# ML estimates for possibly hypothetical materials

BaZn6O(PO4)4 in R-3m was studied in ML-r2SCAN with spin–orbit coupling, where its spin-splitting parameter α of the valence band equals 0.0000 eV Å.

Sr2BeSb2 in Cmc21 was studied in ML-r2SCAN with spin–orbit coupling, where its spin-splitting parameter α of the valence band equals 0.3238 eV Å.

Within ML-r2SCAN with spin–orbit coupling, YScGa8N10 in R3m is found to have a spin-splitting parameter α of the valence band of 0.0712 eV Å.

Within ML-r2SCAN with spin–orbit coupling, Ba6N3H2Br in P-3m1 is found to have a spin-splitting parameter α of the valence band of 0.0000 eV Å.

Within ML-r2SCAN with spin–orbit coupling, LiGaGe2N4 in I-42m is found to have a spin-splitting parameter α of the valence band of 0.0516 eV Å.

CsCaBe2(BO3)2F in P-31c was studied in ML-r2SCAN with spin–orbit coupling, where its spin-splitting parameter α of the valence band equals 0.0000 eV Å.

Within ML-r2SCAN with spin–orbit coupling, C6H9NO7Te in P-1 is found to have a spin-splitting parameter α of the valence band of 0.0000 eV Å.

Rb3Hg2Br2F5 in I4/mmm was studied in ML-r2SCAN with spin–orbit coupling, where its spin-splitting parameter α of the valence band equals 0.0000 eV Å.

CdH4Pb3Se4I4 in Imma was studied in ML-r2SCAN with spin–orbit coupling, where its spin-splitting parameter α of the valence band equals 0.0000 eV Å.

BaTe2F10 in C2/c was studied in ML-r2SCAN with spin–orbit coupling, where its spin-splitting parameter α of the valence band equals 0.0000 eV Å.

Within ML-r2SCAN with spin–orbit coupling, C12H14IN3 in P-1 is found to have a spin-splitting parameter α of the valence band of 0.0000 eV Å.

Within ML-r2SCAN with spin–orbit coupling, Ba4Sr3Ti4Al2O18 in P-1 is found to have a spin-splitting parameter α of the valence band of 0.0000 eV Å.

Within ML-r2SCAN with spin–orbit coupling, Sr2Ti3O8 in C2/m is found to have a spin-splitting parameter α of the valence band of 0.0000 eV Å.

Within ML-r2SCAN with spin–orbit coupling, Rb2LiLuI6 in Fm-3m is found to have a spin-splitting parameter α of the valence band of 0.0000 eV Å.

Within ML-r2SCAN with spin–orbit coupling, KLa(CO3)2 in C2/c is found to have a spin-splitting parameter α of the valence band of 0.0000 eV Å.

Within ML-r2SCAN with spin–orbit coupling, Rb3Mg2BrCl6 in I4/mmm is found to have a spin-splitting parameter α of the valence band of 0.0000 eV Å.

K2Sr3TlAg3Cl12 in C2 was studied in ML-r2SCAN with spin–orbit coupling, where its spin-splitting parameter α of the valence band equals 0.0859 eV Å.

Within ML-r2SCAN with spin–orbit coupling, Fr4KCl5 in Immm is found to have a spin-splitting parameter α of the valence band of 0.0000 eV Å.

Bi2BeS4 in Fd-3m was studied in ML-r2SCAN with spin–orbit coupling, where its spin-splitting parameter α of the valence band equals 0.0000 eV Å.

SbNH3F6 in C2/c was studied in ML-r2SCAN with spin–orbit coupling, where its spin-splitting parameter α of the valence band equals 0.0000 eV Å.

Within ML-r2SCAN with spin–orbit coupling, C3H3GaN2O3S in P21/c is found to have a spin-splitting parameter α of the valence band of 0.0000 eV Å.

Sr3Lu4O9 in P-1 was studied in ML-r2SCAN with spin–orbit coupling, where its spin-splitting parameter α of the valence band equals 0.0000 eV Å.

Sb8H20S2Ru2 in P-1 was studied in ML-r2SCAN with spin–orbit coupling, where its spin-splitting parameter α of the valence band equals 0.0000 eV Å.

Within ML-r2SCAN with spin–orbit coupling, FrMgAsO4 in P21/m is found to have a spin-splitting parameter α of the valence band of 0.0000 eV Å.